Estimates, from a fitted model

# ML-estimated indentation hardness [GPa]; ML-estimated thermal conductivity [W/(m K)]; ML-estimated highest phonon frequency ω_max [cm⁻¹]; ML-estimated volume per atom [Å³ per atom]; ML-estimated melting point [K]
NiCoFeMnMo: 2.53 17.9 278 12.3 1416
Nb<sub>2</sub>TiAlC<sub>2</sub>: 5.8 25.3 654 13.0 2489
Ti<sub>7.95</sub>Co<sub>5.05</sub>: 6.9 23.4 316 14.2 1547
AgPrSrS<sub>3</sub>: 2.25 1.12 267 24 1533
Hf2ZrCoPt3As4: 6.1 1.64 279 17.1 1603
NbTiTaHfTbC<sub>5</sub>: 22.8 16.9 725 12.3 3001
Cu<sub>2</sub>K<sub>3</sub>SbO<sub>6</sub> (C2/m): 3.44 2.54 669 14.7 1343
MgDyGe: 4.73 12.4 283 22 1731
Co0.5Nb0.5B2: 24.6 33.8 858 8.4 2109
Ba<sub>2</sub>TeN<sub>2</sub>: 2.72 1.45 903 26 1221
YGe<sub>2</sub>Ni<sub>2</sub> (I4/mmm): 4.31 23.3 271 16.0 1681
Ta2AlB2 (Cmmm): 17.0 30.2 780 11.8 2540
CaSmCuS3 (Pnma): 2.83 1.42 302 21 1494
OP<sub>6</sub>: 4.56 5.9 819 20 768
CrSbS: 3.85 3.69 345 20 1228
Bi<sub>2</sub>Zn<sub>2</sub>Yb: 1.70 1.92 165 27 1037
Co<sub>3</sub>Ge<sub>6</sub>N: 7.4 13.2 484 13.9 1105
Y<sub>0.95</sub>Re<sub>0.05</sub>: 0.68 4.56 164 32 1510
La<sub>2</sub>Na<sub>3</sub>As<sub>3</sub>: 2.90 2.28 211 26 1528
Zr<sub>0.25</sub>Fe<sub>0.75</sub>C<sub>0.82</sub>: 14.3 8.1 842 9.9 1842
Co<sub>5</sub>Ge<sub>3</sub> (P4/ncc): 6.7 9.5 327 12.1 1315
Be<sub>2</sub>Zr<sub>4</sub>O: 8.9 15.1 644 15.9 1848
Ho3Cu4Fe6: 4.76 13.4 264 15.4 1218
Pt<sub>6</sub>Ni: 1.28 52 204 14.6 1766